# Machine-learning estimates for possibly hypothetical materials (not calculations)

* PdSi(011) (Pnma) deposited on ZnSnSb₂(110) (I4̄2d): ML-r2SCAN+rVV10 (remark: this method failed a lab check) interfacial work of separation 1.34 J m⁻²
* LaCuO₃(011̄2) (R3̄c) deposited on GaAs(100) (F4̄3m), lattice match 2: ML-r2SCAN+rVV10 (remark: this method failed a lab check) interfacial work of separation 3.15 J m⁻²
* C2/m Nb6C5(110) on Fd-3m LiZn(110): ML-r2SCAN+rVV10 (remark: this method failed a lab check) interfacial work of separation 2.68 J m⁻²
* P63/mmc Hf2S(0001) on P42/mnm MnO2(100), fit 2: ML-r2SCAN+rVV10 (remark: this method failed a lab check) interfacial work of separation 6.06 J m⁻²
* Pm-3m RbGeI3(100) on P-4m2 InGaP2(112) [zincblende (110)]: ML-r2SCAN+rVV10 (remark: this method failed a lab check) interfacial work of separation 0.43 J m⁻²
* Y₂C(0001) (R3̄m) deposited on GeSb₂Te₄(0001) (R3̄m): ML-r2SCAN+rVV10 (remark: this method failed a lab check) interfacial work of separation 1.85 J m⁻²
* Fm-3m Pt(100) on Pm-3m SrMg(100): ML-r2SCAN+rVV10 (remark: this method failed a lab check) interfacial work of separation 4.06 J m⁻²
* BiTaO₄(010) (Pnna) deposited on GaN(0001)A (P6₃mc): ML-r2SCAN+rVV10 (remark: this method failed a lab check) interfacial work of separation 1.93 J m⁻²
* Ir₃Ge₇(110) (Im3̄m) deposited on BN(110) (F4̄3m): ML-r2SCAN+rVV10 (remark: this method failed a lab check) interfacial work of separation 0.98 J m⁻²
* Li(111) (Im3̄m) deposited on V₃Ge(110) (Pm3̄n): ML-r2SCAN+rVV10 (remark: this method failed a lab check) interfacial work of separation 2.20 J m⁻²
* Cu₂ZnSnSe₄(100) (I4̄) deposited on Ca₂PI(101̄1) (R3̄m): ML-r2SCAN+rVV10 (remark: this method failed a lab check) interfacial work of separation 0.66 J m⁻²
* LuS(100) (Fm3̄m) deposited on CdTe(110) (F4̄3m): ML-r2SCAN+rVV10 (remark: this method failed a lab check) interfacial work of separation 0.79 J m⁻²
* MnS(100) (Fm3̄m) deposited on Ag₃PSe₄(010) (Pmn2₁): ML-r2SCAN+rVV10 (remark: this method failed a lab check) interfacial work of separation 0.46 J m⁻²
* BaF₂(110) (Fm3̄m) deposited on Ti₂N(111) (P4₂/mnm): ML-r2SCAN+rVV10 (remark: this method failed a lab check) interfacial work of separation 1.14 J m⁻²
* P-3m1 CaI2(0001) on R3m BaTiO3(11-20): ML-r2SCAN+rVV10 (remark: this method failed a lab check) interfacial work of separation 0.25 J m⁻²
* SrSe(100) (Fm3̄m) deposited on Bi₂Te₃(0001) (R3̄m): ML-r2SCAN+rVV10 (remark: this method failed a lab check) interfacial work of separation 0.33 J m⁻²
* YScO₃(110) (Pnma) deposited on NdCuS₂(001) (P2₁/c): ML-r2SCAN+rVV10 (remark: this method failed a lab check) interfacial work of separation 1.29 J m⁻²
* Sr₃As₄(110) (Fdd2) deposited on BaF₂(110) (Fm3̄m), lattice match 2: ML-r2SCAN+rVV10 (remark: this method failed a lab check) interfacial work of separation 0.65 J m⁻²
* Imma Zn2SnO4(001) [spinel (100)] on Pnma Sb2Se3(100): ML-r2SCAN+rVV10 (remark: this method failed a lab check) interfacial work of separation 0.54 J m⁻²
* Cmce BaSiN2(010) on Fm-3m Cs2GeF6(111): ML-r2SCAN+rVV10 (remark: this method failed a lab check) interfacial work of separation 0.41 J m⁻²
* I4/mcm Ta2Ni(110) on I4/mmm MoSi2(001): ML-r2SCAN+rVV10 (remark: this method failed a lab check) interfacial work of separation 5.15 J m⁻²
* Pmmn Cu3Sn(100) on P63mc BeO(10-10): ML-r2SCAN+rVV10 (remark: this method failed a lab check) interfacial work of separation 0.59 J m⁻²
* Pnnm CrB4(100) on Fd-3m Si(110): ML-r2SCAN+rVV10 (remark: this method failed a lab check) interfacial work of separation 4.03 J m⁻²
* P63mc MgTe(11-20) on Pnma LaCrO3(001): ML-r2SCAN+rVV10 (remark: this method failed a lab check) interfacial work of separation 1.16 J m⁻²